The numbers that follow are not calculations or measurements: all are machine-learned estimates of what the specified method would give. Some random noise has been added.

At the estimated r²SCAN level, the interface segregation energy (referenced to the dopant inside the semiconductor, negative if the best interface site attracts it) for Zn on the Si sublattice at an interface site in the Ni/SiGe(110) stack (remark: an idealized interface) is about -1.2 eV.
We consider the complex formed when an interstitial Cu atom joins a vacancy whose nearest neighbours include four N in diamond-cubic Ge (Fd-3m), for which the estimated HSE neutral-interstitial binding energy is 1.5 eV.
With estimated HSE, the binding energy (positive if they attract) (between neutral defects) for a complex of a Cr dopant on a Ge site and Ag at an interstitial site in zinc-blende Si$_{0.5}$Ge$_{0.5}$ (F-43m, cubic, long-range-ordered alloy) is about 1.99 eV.
We report the estimated HSE complex binding energy (neutral pair from neutral constituents, positive means attraction) for Y on Hf's site next to interstitial Mn in HfZrO4 (Pc, an ordered alloy) as 5.1 eV.
Estimated HSE | a vacancy of In next to interstitial Ag in InGaZnO4 (P2/m, an ordered alloy) | Eb (neutral pair from neutral constituents, isolated defects minus complex) | about 6.14 eV
